Estimated by a model fitted to DFT

ML-estimated HSE06 gives the (Ga(Al) + Sr(Al)) complex in alpha-Al2O3 (No. 167) (remark: shallow levels aren't counted) a (0/−) level relative to the valence band maximum of 1.22 eV.
surrogate HSE06 gives interstitial Cr next to interstitial Cu in anatase TiO2 (I41/amd) (remark: shallow levels aren't counted) a (4+/3+) level relative to the valence band maximum of 1.97 eV.
ML-HSE06 gives the (F(N) + Na(i)) complex in GaN (remark: shallow levels aren't counted) a (3+/+) level relative to the valence band maximum of 1.96 eV.
ML-HSE06 gives the (As(N) + B(Si)) complex in beta-Si3N4 (remark: shallow levels aren't counted) a (3+/2+) level relative to the valence band maximum of 0.06 eV.
estimated HSE06 gives interstitial Cr next to interstitial Ni in monoclinic HfO2 (P21/c) (remark: shallow levels aren't counted) a (4+/3+) level relative to the valence band maximum of 1.89 eV.
ML-estimated HSE06 predicts that As on O's site next to S on O's site in α-quartz SiO2 (P3221) (remark: shallow levels aren't counted) has a (2+/+) level relative to the valence band maximum of 1.51 eV.
ML-predicted HSE06 gives the (N(O) + C(i)) complex in beta-Ga2O3 (No. 12) (remark: shallow levels aren't counted) a (3+/2+) level relative to the valence band maximum of 0.94 eV.
surrogate HSE06 predicts that the (As(Hf) + F(O)) complex in zircon-type HfSiO4 (remark: shallow levels aren't counted) has a (2+/0) level relative to the valence band maximum of 3.08 eV.
ML-HSE06 gives a Mg-on-Zn substitution complexed with the vanadium interstitial in ZnO (remark: shallow levels aren't counted) a (3+/2+) level relative to the valence band maximum of 1.19 eV.
ML-predicted HSE06 predicts that N on Si's site next to Ru on C's site in 3C-SiC (F-43m) (remark: shallow levels aren't counted) has a (2+/+) level relative to the valence band maximum of 1.19 eV.
surrogate HSE06 predicts that the (Mg(Sn) + Cu(i)) complex in rutile SnO2 (No. 136) (remark: shallow levels aren't counted) has a (2+/+) level relative to the valence band maximum of 0.01 eV.
ML-predicted HSE06 gives Re on Al's site next to Sn on Al's site in wurtzite AlN (P63mc) (remark: shallow levels aren't counted) a (0/−) level relative to the valence band maximum of 4.42 eV.
estimated HSE06 predicts that K on Zn's site next to W on Zn's site in zinc-blende ZnSe (F-43m) (remark: shallow levels aren't counted) has a (+/0) level relative to the valence band maximum of 1.48 eV.
ML-HSE06 predicts that P on O's site next to interstitial O in monoclinic ZrO2 (P21/c) (remark: shallow levels aren't counted) has a (+/−) level relative to the valence band maximum of 3.45 eV.
ML-estimated HSE06 gives the (Cu(La) + Y(La)) complex in A-type La2O3 (remark: shallow levels aren't counted) a (−/2−) level relative to the valence band maximum of 1.89 eV.
ML-predicted HSE06 predicts that As on Si's site next to interstitial Cu in diamond cubic Si (Fd-3m) (remark: shallow levels aren't counted) has a (+/0) level relative to the valence band maximum of 0.76 eV.
estimated HSE06 gives the (B(Mg) + La(Mg)) complex in MgO (remark: shallow levels aren't counted) a (0/−) level relative to the valence band maximum of 6.09 eV.
ML-estimated HSE06 predicts that the (V(S) + Ni(i)) complex in 2H-WS2 (No. 194) (remark: shallow levels aren't counted) has a (+/0) level relative to the valence band maximum of 0.25 eV.
ML-estimated HSE06 predicts that the (Mo(In) + Cu(i)) complex in bixbyite In2O3 (remark: shallow levels aren't counted) has a (3+/2+) level relative to the valence band maximum of 1.85 eV.
estimated HSE06 predicts that the (Cu(C) + S(C)) complex in diamond (C) (remark: shallow levels aren't counted) has a (+/0) level relative to the valence band maximum of 1.87 eV.
ML-estimated HSE06 gives the (Mo(Ca) + Sr(Ca)) complex in fluorite CaF2 (remark: shallow levels aren't counted) a (2+/+) level relative to the valence band maximum of 4.33 eV.
ML-estimated HSE06 predicts that the (C(Ge) + Sb(Ge)) complex in Ge (remark: shallow levels aren't counted) has a (0/−) level relative to the valence band maximum of 0.67 eV.
surrogate HSE06 gives the (V(Si) + H(i)) complex in orthorhombic Si2N2O (No. 36) (remark: shallow levels aren't counted) a (+/0) level relative to the valence band maximum of 1.51 eV.
ML-estimated HSE06 predicts that S on O's site next to Y on Ge's site in α-quartz GeO2 (P3121) (remark: shallow levels aren't counted) has a (3+/+) level relative to the valence band maximum of 1.51 eV.